Rough figures, taken from calculations and perturbed at random.

For a system consisting of V_As-Hᵢ in zinc-blende AlAs, the approximate hybrid DFT (HSE06) transition level (0/2+) above Ev is about 0.60 eV.
The approximate hybrid DFT (HSE06) prediction for the transition level (-/+) above Ev of the Fᵢ defect in 4H-SiC (No. 186) is 0.85 eV.
For the acceptor level (-/0) above Ev of O_N-Si_N in beta-Si₃N₄, approximate hybrid DFT (HSE06) yields 4.5 eV.
With approximate PBE0, the acceptor level (-/0) above Ev for Ta_Hf-V_O in ordered Hf₀.₅Zr₀.₅O₂ (No. 7, ordered alloy) is about 5.3 eV.
The donor level (0/+) above Ev that approximate PBE0 assigns to Ta_Zr-V_Zr in monoclinic ZrO₂ (remark: the host may rearrange around Ta_Zr–v_Zr(+1); the host may rearrange around Ta_Zr–v_Zr(0)) is about 2.22 eV.
The entry for Al_Si-Si_C in 4H-SiC (remark: Al_Si–Si_C(+4) may not be converged) records the approximate DFT (r2SCAN) transition level (+/4+) above Ev as about -0.35 eV.
We consider the C_O defect in m-ZrO₂ (remark: the host may rearrange around C_O(+4)), for which the approximate hybrid DFT (HSE06) transition level (3+/4+) above Ev is about 2.65 eV.
